Surrogate-model predictions

When Nb6C5(110) [C2/m] with a ThNi2(0001) [P6/mmm] overlayer is calculated with surrogate r²SCAN+rVV10, the work of separation is 4.35 J/m².
When Os(10-10) [P6_3/mmc] with a Zr5Te6(10-11) [P-3m1] overlayer is calculated with surrogate r²SCAN+rVV10, the work of separation is 2.57 J/m².